Values estimated by a neural network for possibly hypothetical materials (not simulated directly).

triclinic KLiYTe3 in P-1
functional: ML-r²SCAN+rVV10 shifted to the HSE06 gap
birefringence at 589 nm: 0.91

trigonal La2CBr2 in P-3m1
functional: ML-r²SCAN+rVV10 shifted to the HSE06 gap
birefringence at 589 nm: 0.55

tetragonal ordered SrSe0.5Te0.5 in P4/nmm
functional: ML-r²SCAN+rVV10 shifted to the HSE06 gap
birefringence at 589 nm: 0.0049

Li4AlCrH10 in P4/mmm
functional: ML-r²SCAN shifted to the HSE06 gap
birefringence at 589 nm: 0.0220

Li2PaMo(P2O7)2 in P1
functional: ML-r²SCAN+U shifted to the HSE06 gap
birefringence at 589 nm: 0.033

monoclinic LuCl3O9 in P2_1/c
functional: ML-r²SCAN shifted to the HSE06 gap
birefringence at 589 nm: 0.090

monoclinic Co(NH3)6(SeCN)Cl2 in C2/m
functional: ML-r²SCAN+rVV10 shifted to the HSE06 gap
birefringence at 589 nm: 0.165

tetragonal LuSc2O4Cl in P4/mmm
functional: ML-r²SCAN shifted to the HSE06 gap
birefringence at 589 nm: 0.033

C18H18NiNO in P-1
functional: ML-r²SCAN+rVV10 shifted to the HSE06 gap
birefringence at 589 nm: 0.51

rhombohedral Ca2Ga(CN2)2N in R3m
functional: ML-r²SCAN shifted to the HSE06 gap
birefringence at 589 nm: 0.35

tetragonal LaYO2Te in I4mm
functional: ML-r²SCAN shifted to the HSE06 gap with spin–orbit coupling
birefringence at 589 nm: 0.30

monoclinic Bi2W3O12 in C2/c
functional: ML-r²SCAN shifted to the HSE06 gap
birefringence at 589 nm: 0.106

CoNpF6 in R-3m
functional: ML-r²SCAN+U+rVV10 shifted to the HSE06 gap
birefringence at 589 nm: 0.033

monoclinic TlGaBr3 in P2_1/c
functional: ML-r²SCAN+rVV10 shifted to the HSE06 gap
birefringence at 589 nm: 0.041

orthorhombic GdSeBr in Pmmn
functional: ML-r²SCAN+rVV10 shifted to the HSE06 gap
birefringence at 589 nm: 0.233

tetragonal Mn3Ga15Ge2Bi10Se10 in P-4m2
functional: an ML model of an independent-particle absorption spectrum (r²SCAN, shifted to HSE06's gap)
birefringence at 589 nm: 0.250

monoclinic KCoSe2 in C2/c
functional: ML-r²SCAN+rVV10 shifted to the HSE06 gap
birefringence at 589 nm: 1.20

tetragonal ScTiVO4 in P4_1
functional: ML-r²SCAN+U shifted to the HSE06 gap
birefringence at 589 nm: 0.26

monoclinic CdCs2SbCl4 in P2/m
functional: ML-r²SCAN+rVV10 shifted to the HSE06 gap
birefringence at 589 nm: 0.37

Cd2CaWN4 in Pmmn
functional: ML-r²SCAN shifted to the HSE06 gap
birefringence at 589 nm: 0.132

tetragonal FrLiMgS2 in I-4m2
functional: ML-r²SCAN shifted to the HSE06 gap with spin–orbit coupling
birefringence at 589 nm: 0.0184

triclinic Pb4BiTe2Br in P-1
functional: ML-r²SCAN shifted to the HSE06 gap with spin–orbit coupling
birefringence at 589 nm: 0.44

rhombohedral NaNi2IO6 in R-3
functional: ML-r²SCAN+U shifted to the HSE06 gap
birefringence at 589 nm: 0.092

monoclinic CsUPO6 in P2_1/c
functional: ML-r²SCAN shifted to the HSE06 gap
birefringence at 589 nm: 0.058